Surrogate-model predictions

rutile titanium dioxide in P4₂/mnm, vacancy-mediated Mo diffusion on the Ti sublattice, q = -2 by estimated r2SCAN meta-GGA => migration barrier 2.32 eV
4H-silicon carbide in P6₃mc, vacancy-mediated H diffusion on the C sublattice, q = -1 by ML-predicted r2SCAN meta-GGA => migration barrier 3.19 eV
HfZrO4 in Pc, Al on Zr's site next to interstitial Fe, an ordered alloy by ML-HSE06 hybrid DFT => binding energy (positive = bound) for Al_{Zr}⁻ + Feᵢ³⁺ ⇌ (Al_{Zr}-Feᵢ)²⁺ 1.62 eV
m-hafnium oxide, La on the Hf site neighboring the O self-interstitial by surrogate HSE06 hybrid DFT => binding energy (positive = bound) for neutral pair from neutral constituents 1.09 eV
hafnium silicate (HfSiO₄) in I4₁/amd, C on the O site neighboring Ti on the Si site by ML-HSE06 hybrid DFT (remark: shallow levels aren't counted) => trap depth Ec − Et (0/-) 3.66 eV
zirconium silicate (ZrSiO₄) in I4₁/amd, C on the O site neighboring In on the Si site by ML-predicted HSE06 hybrid DFT (remark: shallow levels aren't counted) => trap level Et − Ev (2-/3-) 4.44 eV
BeO in P63mc, Fe migration by the interstitial mechanism, wurtzite, charge +3 by ML-estimated HSE06 hybrid DFT => migration barrier 1.84 eV
AlN in P63mc, S migration by the interstitial mechanism, wurtzite, charge +2 by surrogate HSE06 hybrid DFT => migration barrier 1.67 eV